{"compound": "monoclinic Fe₁₂O₂₁Sb₂", "space_group": "P2/c", "method": "ML-r2SCAN+U", "Ranganathan–Ostoja-Starzewski anisotropy index": 0.39}
{"compound": "orthorhombic BiMn₂O₅ (010)", "space_group": "Pbam", "system": "from the bulk band edges", "method": "ML-r2SCAN+U", "electron affinity [eV]": 4.79}
{"compound": "Be4SiN4", "space_group": "Cm", "method": "ML-HSE06", "estimated E_gap with SO coupling [eV]": 5.13}
{"compound": "hexagonal Cu₁₀Ga₇Zn₇", "space_group": "P6₃/mmc", "method": "ML-r²SCAN", "min. plasma freq. [eV]": 5.13}
{"compound": "RbAuThTe3", "space_group": "Cmcm", "method": "ML-r2SCAN+rVV10", "P-wave velocity V_P [km s⁻¹]": 2.50}
{"compound": "Sr2ZnCuTe4O12", "space_group": "C2/c", "method": "ML-r²SCAN", "widest gap in the phonon density of states [cm-1]": 62}
{"compound": "Ba5La3S8", "space_group": "R-3m", "method": "ML-r2SCAN+rVV10", "width of the hyperbolic region [eV]": 0.000}
{"compound": "GaAs3", "space_group": "R-3m", "method": "ML-r²SCAN", "ε_2^inter(1.25 eV)": 12.2}
{"compound": "cubic GaMn₆", "space_group": "Fm-3m", "method": "ML-r²SCAN", "average acoustic velocity [km s⁻¹]": 3.06}
{"compound": "tetragonal Bi₃InPt₁₂", "space_group": "P4/mmm", "method": "ML-r²SCAN", "ε_2^inter(1 eV)": 23.1}
{"compound": "monoclinic CrF₄K", "space_group": "P2₁/c", "system": "calculated at 300 K", "method": "ML-r2SCAN+U", "lattice thermal diffusivity [mm²/s]": 0.59}
{"compound": "rhombohedral CdCr₂Se₄", "space_group": "R3", "system": "calculated at 300 K", "method": "ML-r²SCAN", "median mean free path of heat carriers [nm]": 112}
{"compound": "triclinic CrO₁₂TeW₂", "space_group": "P1", "method": "ML-r²SCAN", "density [g/cm3]": 6.23}
{"compound": "tetragonal CuGa₄Y₅", "space_group": "P4/mmm", "method": "ML-r²SCAN", "real part of the dielectric constant at a wavelength of 633 nm": -1.8}
{"compound": "cubic INa₂O₆Sc", "space_group": "Fm-3m", "method": "ML-r²SCAN", "r2SCAN-calculated gap in the absence of spin-orbit effects [eV]": 2.96}
{"compound": "rhombohedral CuPdSb₂", "space_group": "R3m", "method": "ML-r2SCAN+rVV10", "elastic constant C13 [GPa]": 71}
{"compound": "monoclinic Al₄O₁₂Si₃ (101)", "space_group": "C2/m", "method": "ML-r²SCAN", "estimated surface band gap [eV]": 4.95}
{"compound": "orthorhombic CSi₃Ta", "space_group": "Cmcm", "method": "ML-r²SCAN", "lowest bulk plasmon energy [eV]": 20.7}
{"compound": "monoclinic Ba₂Cl₇Gd (100)", "space_group": "P2₁/c", "method": "ML-r2SCAN+rVV10", "average surface stress (f_xx + f_yy)/2 (positive in tension) [N/m]": 0.47}
{"compound": "monoclinic MgN₄Nb₂Ti", "space_group": "P2/m", "method": "ML-r²SCAN", "interconnect figure of merit ρλ [×10⁻¹⁶ Ω m²]": 10.1}
{"compound": "tetragonal Nb₁₄TaZn", "space_group": "P4/mmm", "method": "ML-r²SCAN", "Fermi-level DOS including spin-orbit effects [per eV per atom]": 1.17}
{"compound": "Rb2RuI6", "space_group": "R-3", "method": "ML-r2SCAN+rVV10", "pressure derivative of the band gap [meV/GPa]": -82}
{"compound": "Ti6Ni2N", "space_group": "C2/m", "method": "ML-r²SCAN", "R at λ = 450 nm [%]": 49.8}
{"compound": "orthorhombic Na₂O₉Sn₂Ti₂", "space_group": "Pbcn", "method": "ML-r2SCAN shifted to the HSE06 gap", "Δn at 589 nm": 0.070}